Output of a DFT surrogate for known or invented materials.

| Crystal | Symmetry | Case | Functional | Remark | Result |
|---|---|---|---|---|---|
| In0.8125Al0.1875As/In0.75Al0.25As heterojunction on a (001) GaAs substrate | - | - | ML-HSE06+SOC | this method failed a lab check | VBO (In0.8125Al0.1875As relative to In0.75Al0.25As) 0.05 eV |
| Ca2Bi2Se5 | P-3m1 | - | ML-r2SCAN+rVV10 | - | m_h 0.69 m_0 |
| platinum indium aluminum oxide (PtIn6Al2O8) | Fm-3m | (110)-oriented surface, from the bulk band edges | ML-HSE | - | ionization potential 5.17 eV |
| Zr3(PO4)4(O2)2 | P-1 | - | ML-HSE | - | estimated band-gap energy 2.70 eV |
| amorphous Hf66La19Y15 oxynitride with 32% N | - | - | ML-r2SCAN+rVV10 | a learned potential made the glass | energy of formation ΔE_f -3.08 eV atom⁻¹ |
| copper hafnium oxide (CuHf2O5) | R3m | - | ML-r²SCAN | - | bulk modulus K 169 GPa |
| intermetallic Zn2Nb | P2_1/m | - | ML-r²SCAN | - | plasma frequency 3.72 eV |
| strontium cobalt germanide (Sr2CoGe2) | C2/m | (310)-oriented surface | ML-r²SCAN | - | E_ads(N) from r2SCAN -0.45 eV |
| Sr2La9AlIrRh2 | I-4m2 | - | ML-r²SCAN | - | estimated band-gap energy 0.00 eV |
| scandium fluoride (ScF3) | P6_322 | - | ML-r²SCAN | - | static dielectric constant ε_0 7.7 |
| IrTe2/monolayer PtS2 | - | - | ML-r2SCAN+rVV10 | - | work of separation without relaxation 0.33 J m⁻² |
| CuAl3As2Se2 | P-4m2 | nitrogen-for-selenium substitution | ML-HSE | further charges may be stable | ε(0/-) − E_v 0.42 eV |